Estimated by a model fitted to DFT

Formula	Method	Remark	Work of separation [J m⁻²]
Pmmn CuTe(001) on P63mc ZnS(0001)A	ML-estimated r2SCAN+rVV10	this method failed a lab check: work of separation	0.21